Task: estimate the ML-r2SCAN+U result for Sr2LaMoO6 (space group P-1).
Answer: volume scaling exponent of the magnetic moment 0.29

Q: What does ML-r2SCAN+rVV10 and r2SCAN give for triclinic Lu(NH3)(NH2)F2 (space group P1)?
A: The mean polar LO phonon energy is 48.4 meV.